Estimated by a model fitted to DFT

monoclinic HfO2, Cu substituting for Hf immediately neighbouring Ta occupying one Hf site / surrogate HSE06 (remark: shallow levels aren't counted) / 0/-1 level, VBM-referenced: 1.73 eV
alpha-Al2O3 (R-3c), La_Al-S_O pair / ML-estimated HSE06 (remark: shallow levels aren't counted) / transition level above valence band (+2/+1): 2.1 eV
baddeleyite (ZrO2), C_Zr-Si_Zr pair / surrogate HSE06 (remark: shallow levels aren't counted) / ε(0/-2) above the valence band maximum: 4.17 eV
α-GaN, vacancy left by a missing N atom immediately neighbouring a vacancy on the N sublattice / surrogate HSE06 (remark: shallow levels aren't counted) / +1/0 charge-state transition energy above the VBM: 2.48 eV
anatase TiO2, complex of phosphorus substituting for oxygen and the titanium vacancy / surrogate HSE06 (remark: shallow levels aren't counted) / energy of the +1/-1 transition above the valence band top: 3.25 eV
4H-SiC (P63mc), B on Si's site next to vanadium (V, which isn't a vacancy) on C's site / estimated HSE06 (remark: shallow levels aren't counted) / transition level ε(0/-) measured from the VBM: 2.58 eV
2H-MoS2, complex of manganese at a molybdenum site and titanium replacing a molybdenum atom / ML-predicted HSE06 (remark: shallow levels aren't counted) / energy of the 0/-1 transition above the valence band top: 0.24 eV
Hf0.5Zr0.5O2 in hafnia's polar orthorhombic form, with Hf and Zr in alternate (001) planes, W_Hf-C_i complex / ML-estimated HSE06 (remark: shallow levels aren't counted) / +1/0 level, VBM-referenced: 3.2 eV